Estimates from a network trained on simulations for real and hypothetical materials (not simulated directly).

Q: What does ML-OFR2 give for hexagonal YSb (yttrium monoantimonide) [P-6m2]?
A: The formation energy is -1.1 eV per atom.

Q: What does ML-r2SCAN+D4 give for orthorhombic CuSe$_{3}$ [Cmcm]?
A: The formation energy is 0.0 eV per atom.

Task: estimate the ML-r²SCAN result for orthorhombic CrGa$_{3}$ [Imm2].
Answer: formation energy 0.0 eV per atom

Q: What does ML-r2SCAN+rVV10 give for orthorhombic Cd$_{2}$CuUS$_{5}$ [Cmc2$_{1}$]?
A: The formation energy is -1.0 eV per atom.

Q: What does ML-r²SCAN give for monoclinic Zr$_{3}$MoN$_{6}$ [Cc]?
A: The formation energy is -1.4 eV per atom.

Q: What does ML-r²SCAN give for tetragonal K$_{2}$BaF$_{4}$ [I4$_{1}$/amd]?
A: The formation energy is -3.4 eV per atom.

Task: estimate the ML-r²SCAN result for IrAuHo2 [I4/mmm].
Answer: formation energy -1.0 eV per atom

Task: estimate the ML-rev-vdW-DF2 result for orthorhombic VTe$_{3}$ [Cmcm].
Answer: formation energy -0.2 eV per atom

Q: What does ML-r2SCAN+rVV10 give for orthorhombic KY$_{2}$AgSe$_{4}$ [Cmcm]?
A: The formation energy is -1.7 eV per atom.

Q: What does ML-r2SCAN+U give for Cs3CaCo2F9 [P213]?
A: The formation energy is -3.0 eV per atom.

Task: estimate the ML-r²SCAN result for hexagonal GaZr$_{4}$Sc$_{2}$O [P-6m2].
Answer: formation energy -0.9 eV per atom

Q: What does ML-r2SCAN+U give for Zn2AsO4 [P1]?
A: The formation energy is -1.5 eV per atom.